Rough figures, taken from calculations and perturbed at random.

With exchange and correlation described by approximate r2SCAN, the segregation energy (from the interior of AlAs) for Se in place of As at the interface of AlAs on GaAs(001) (1.56×10¹⁴ per cm²) is 0.07 eV.
Approximate r2SCAN+rVV10 with HSE06 band edges puts the hole barrier from the lower sheet into the upper for MgAl2S4 on ZrS3 (remark: this method failed a lab check: barrier for holes) at -0.23 eV.
The approximate HSE06 value of the metastable transition level below conduction band (+2/+1) for a V_Te-Al_Zn pair in ZnTe (F-43m) (remark: Al_Zn–v_Te can rearrange into a lower defect) is about 1.8 eV.
The shift of the electron barrier that approximate HSE06 + SOC assigns to a substitutional phosphorus impurity at the a-Ti0.33(Si,Ge)0.67-on-Si0.5Ge0.5 contact (sample 2, atomic plane 1, Si site 1, first shell of 2 Ge and 2 Si) is -0.33 eV.
Method: approximate PBE0; property: metastable transition level above valence band (-1/-2); structure: the Ge_Al defect in α-Al2O3; value: 7.43 eV.
With approximate r2SCAN, the lowest energy found relative to the nearest pair (charge 0, 4.47 Å apart) for a N_O-Ge_Y pair in cubic Y2O3 is about 0.9 eV.
In approximate HSE06, the metastable transition level below conduction band (-1/-2) associated with a V_Ge-As_Ge pair in rutile GeO2 (remark: As_Ge–v_Ge can rearrange into a lower defect) is about 2.5 eV.
Density functional theory with approximate HSE06 puts the transition level below conduction band (-1/-2) for a Cu_Ga-B_Ga pair in cubic GaAs at about 1.1 eV.
The approximate r2SCAN prediction for the segregation energy (from the interior of Si0.5Ge0.5) of Te in place of Ge or Si at the interface of Si0.5Ge0.5 on Si(111) (0.65×10¹⁴ per cm²) (remark: the alloy is an ordered stand-in) is about -0.05 eV.
For a system consisting of CH/GaS bilayer (remark: this method failed a lab check: barrier for holes), the approximate r2SCAN+rVV10 with HSE06 band edges hole barrier from the lower sheet into the upper is -1.35 eV.
For a system consisting of a Σ5(310) grain boundary in Mo with S at interstitial site 1 and O at interstitial site 2, the approximate r2SCAN segregation energy per defect is -2.3 eV.
